Estimates for ideal, clean interfaces

Calculations on Fm-3m ThO2(110) on Pnnm RuAs2(001) with surrogate r2SCAN+rVV10 yield a work of separation of 1.4 J/m².
With surrogate r2SCAN+rVV10, we obtain for Pt(110) on a GaAs(100) substrate (remark: this method failed a lab check: work of separation) a work of separation of 3.1 J/m².